Surrogate-model predictions

At the ML-estimated HSE06 level, a zirconium dopant on a hafnium site next to a nickel interstitial defect in monoclinic HfO<sub>2</sub> shows a binding energy (energy cost of separating the pair) for neutral pair from neutral constituents of 0.11 eV.
At the ML-HSE06 level, a vacancy of Si next to interstitial Na in diamond cubic Si (space group Fd-3m) shows a binding energy (energy cost of separating the pair) for n-type limit, E<sub>F</sub> = E<sub>c</sub> of 1.46 eV.
At the ML-predicted HSE06 level, a chlorine dopant on a carbon site next to a lithium interstitial defect in 4H-SiC shows a binding energy (energy cost of separating the pair) for n-type limit, E<sub>F</sub> = E<sub>c</sub> of 1.42 eV.
According to ML-HSE06, Al on Ga's site next to Ba on Ga's site in beta-Ga2O3 (space group C2/m) has a binding energy (energy cost of separating the pair) for Al<sub>Ga</sub><sup>0</sup> + Ba<sub>Ga</sub><sup>0</sup> → (Al<sub>Ga</sub>–Ba<sub>Ga</sub>)<sup>0</sup> of 0.2 eV.
According to ML-estimated HSE06, a cadmium dopant on a zinc site next to a sulfur dopant on an oxygen site in ZnO has a binding energy (energy cost of separating the pair) for E<sub>F</sub> = E<sub>v</sub> + E<sub>g</sub>/2 of -0.04 eV.
At the estimated HSE06 level, an arsenic dopant on a nitrogen site next to a magnesium dopant on a boron site in BN (space group No. 216) shows a binding energy (energy cost of separating the pair) for As<sub>N</sub><sup>0</sup> + Mg<sub>B</sub><sup>-</sup> → (As<sub>N</sub>–Mg<sub>B</sub>)<sup>-</sup> of -0.7 eV.
At the ML-estimated HSE06 level, a zirconium dopant on an aluminum site next to a chlorine interstitial defect in α-Al<sub>2</sub>O<sub>3</sub> (space group No. 167) shows a binding energy (energy cost of separating the pair) for neutral pair from neutral constituents of 3.1 eV.
At the ML-estimated HSE06 level, a scandium dopant on a zirconium site next to a cobalt interstitial defect in m-ZrO<sub>2</sub> shows a binding energy (energy cost of separating the pair) for Sc<sub>Zr</sub><sup>-</sup> + Co<sub>i</sub><sup>-</sup> → (Sc<sub>Zr</sub>–Co<sub>i</sub>)<sup>2-</sup> of 0.12 eV.
At the ML-HSE06 level, a chlorine dopant on an oxygen site next to an iron dopant on a germanium site in rutile GeO<sub>2</sub> shows a binding energy (energy cost of separating the pair) for neutral pair from neutral constituents of 3.18 eV.
According to ML-predicted HSE06, a germanium dopant on an indium site next to a magnesium dopant on an indium site in InGaZnO<sub>4</sub> (space group No. 10) (an ordered alloy) has a binding energy (energy cost of separating the pair) for p-type limit, E<sub>F</sub> = E<sub>v</sub> of 0.02 eV.
At the ML-predicted HSE06 level, C on O's site next to interstitial H in Si2N2O (space group Cmc21) shows a binding energy (energy cost of separating the pair) for C<sub>O</sub><sup>2-</sup> + H<sub>i</sub><sup>+</sup> → (C<sub>O</sub>–H<sub>i</sub>)<sup>-</sup> of 4.4 eV.
At the ML-HSE06 level, Mg on Ti's site next to interstitial Be in tetragonal SrTiO3 (space group I4/mcm) shows a binding energy (energy cost of separating the pair) for Mg<sub>Ti</sub><sup>2-</sup> + Be<sub>i</sub><sup>2+</sup> → (Mg<sub>Ti</sub>–Be<sub>i</sub>)<sup>0</sup> of 0.3 eV.